* CBTSe (BaCu₂SnSe₄) (Pban), (010) surface: ML-r²SCAN ionization energy 4.5 eV
* (011̄2)-oriented GaRhF₆ surface (R3̄): ML-r²SCAN ionization energy 8.4 eV
* (010)-oriented FeSe₄O₁₀ surface (Pnc2): ML-r²SCAN+U ionization energy 7.6 eV
* (010)-oriented IrCuO₂ surface (C2/c): ML-r²SCAN+U+rVV10 ionization energy 5.2 eV
* scandium disilicate (Sc₂Si₂O₇) (C2), (001) surface: ML-r²SCAN ionization energy 7.6 eV
* Cs2LiTaTe4 (Fddd), (001) surface: ML-r²SCAN+rVV10 ionization energy 4.6 eV
* (102)-oriented PbHf₂SiO₈ surface (I4̄2m): ML-r²SCAN ionization energy 7.0 eV
* Ca2GeO4 (P42/ncm), (001) surface: ML-r²SCAN ionization energy 4.6 eV
* LuZnHfN3 (P63mc), (11-20) surface: ML-r²SCAN ionization energy 4.3 eV
* AgGa3P2Se2 (P-4m2), (113) surface: ML-r²SCAN+rVV10 ionization energy 5.6 eV
* (010)-oriented CsOH·2H₂O surface (Pca2₁): ML-r²SCAN ionization energy 5.5 eV
* (101̄)-oriented BaLaScZrO₆ surface (Pc): ML-r²SCAN ionization energy 5.3 eV
* (111̄)-oriented Sr₈As₂S₅ surface (C2/m): ML-r²SCAN ionization energy 3.2 eV
* Rb8Sc2O7 (P21/c), (010) surface: ML-r²SCAN ionization energy 2.3 eV
* (101̄)-oriented Mg₂Sc₂Ta₆BeN₁₄ surface (P1̄): ML-r²SCAN ionization energy 4.9 eV
* (110)-oriented Na₄WO₅ surface (P1̄): ML-r²SCAN ionization energy 4.7 eV